1. N6SiSr7 [Pbcn], Li_Sr: ML-DD-RSH-CAM (remark: further charges may be stable) transition level above valence band (0/-1) 0.85 eV
2. scandium lanthanum oxide (ScLaO3) [R-3c], V_O: ML-HSE06 (remark: further charges may be stable) transition level above valence band (0/-1) 5.18 eV
3. hexagonal perovskite Ba3MgO9Sb2, Cr_Mg: ML-r²SCAN with HSE06 band edges (remark: further charges may be stable) transition level above valence band (0/-1) 4.68 eV
4. silver magnesium gallium sulfide (AgMg2GaS4) [I-42m], Si_Ga: ML-HSE06 (remark: further charges may be stable) transition level above valence band (0/-1) 3.11 eV
5. Al2B2Ga2O9 [Pbam], Ga_B: ML-DD-RSH-CAM (remark: further charges may be stable) transition level above valence band (0/-1) 7.10 eV
6. hafnon (hafnium(IV) silicate), Al_Si: ML-HSE06 (remark: further charges may be stable) transition level above valence band (0/-1) 0.59 eV
7. SnBSe3 [P21/c], Sn vacancy: ML-r²SCAN with HSE06 band edges (remark: further charges may be stable) transition level above valence band (0/-1) 0.17 eV
8. BiBrO2Sr [Cmcm], N_O: ML-r²SCAN with HSE06 band edges (remark: further charges may be stable) transition level above valence band (0/-1) 1.55 eV
9. barium calcium fluoride (Ba2CaF6) [Immm], F_Ca: ML-r²SCAN with HSE06 band edges (remark: further charges may be stable) transition level above valence band (0/-1) 1.93 eV
10. ZnGa2O4 (zinc gallium oxide) [Fd-3m], Ba_Zn: ML-r²SCAN with HSE06 band edges (remark: further charges may be stable) transition level above valence band (0/-1) 4.99 eV
11. lithium rhodium sulfide (LiRhS2) [R-3m], V_S: ML-DD-RSH-CAM (remark: further charges may be stable) transition level above valence band (0/-1) 1.55 eV
12. SrMgF4 [Cmc21], O on F's site: ML-r²SCAN with HSE06 band edges (remark: further charges may be stable) transition level above valence band (0/-1) 4.33 eV
13. beryllium arsenide (BeAs2) [C2/c], C_As: ML-DD-RSH-CAM (remark: further charges may be stable) transition level above valence band (0/-1) 0.00 eV
14. 1:2 ordered perovskite barium magnesium niobium oxide, Cr_Nb: ML-HSE06 (remark: further charges may be stable) transition level above valence band (0/-1) 1.50 eV
15. HfS2 [R-3m], Dy on Hf's site: ML-HSE06 (remark: further charges may be stable; 4f levels left out) transition level above valence band (0/-1) 0.00 eV
16. LaAs2 (lanthanum diarsenide) [P21/c], Si_As: ML-r²SCAN+rVV10 with HSE06 band edges (remark: further charges may be stable) transition level above valence band (0/-1) 0.12 eV
17. GaAs (gallium monoarsenide) [F-43m], Ge_As: ML-r²SCAN with HSE06 band edges (remark: further charges may be stable) transition level above valence band (0/-1) 0.05 eV
18. Mg2P4SiSn [I-4], C_P: ML-HSE06 (remark: further charges may be stable) transition level above valence band (0/-1) 0.37 eV
19. BaSe3 (barium triselenide) [P-421m], F_Se: ML-r²SCAN+rVV10 with HSE06 band edges (remark: further charges may be stable) transition level above valence band (0/-1) 0.71 eV
20. AgGaP2Se6 [P-31c], As_Se: ML-HSE06 (remark: further charges may be stable) transition level above valence band (0/-1) 0.82 eV
21. magnesium beryllium tin phosphide (MgBeSn2P4) [I-4], Li_Be: ML-r²SCAN with HSE06 band edges (remark: further charges may be stable) transition level above valence band (0/-1) 0.07 eV
22. ClInS4Sb2 [C2/m], Mn_In: ML-HSE06 (remark: further charges may be stable) transition level above valence band (0/-1) 0.57 eV
23. Al2O3 [Pbcn], Co on Al's site: ML-r²SCAN with HSE06 band edges (remark: further charges may be stable) transition level above valence band (0/-1) 3.63 eV
24. yttrium magnesium telluride (Y2MgTe4) [Imma], N_Te: ML-HSE06 (remark: further charges may be stable) transition level above valence band (0/-1) 0.03 eV
25. barium tantalum molybdenum oxide (Ba2TaMoO6) [Fm-3m], Mo_Ta: ML-DD-RSH-CAM (remark: further charges may be stable) transition level above valence band (0/-1) 0.97 eV
26. Bi3O18Si6Tl [P3], N_O: ML-DD-RSH-CAM (remark: further charges may be stable) transition level above valence band (0/-1) 2.58 eV
27. Mg3V2O8 (magnesium orthovanadate) [R-3m], Li_Mg: ML-r²SCAN with HSE06 band edges (remark: further charges may be stable) transition level above valence band (0/-1) 1.04 eV
28. barium magnesium zirconium telluride (BaMgZrTe4) [I-4], Ba_i: ML-r²SCAN with HSE06 band edges (remark: further charges may be stable) transition level above valence band (0/-1) 1.95 eV
29. GeIn2Te [I-42d], Ge_In: ML-HSE06 (remark: further charges may be stable) transition level above valence band (0/-1) 0.78 eV
30. CdInSbTe [R3m], N_Sb: ML-HSE06 (remark: further charges may be stable) transition level above valence band (0/-1) 0.99 eV
31. MoO2 [P63/mmc], O vacancy: ML-HSE06 (remark: further charges may be stable) transition level above valence band (0/-1) 1.31 eV
32. CaMgSi2O6 (calcium magnesium disilicate) [C2/c], C_O: ML-HSE06 (remark: further charges may be stable) transition level above valence band (0/-1) 3.52 eV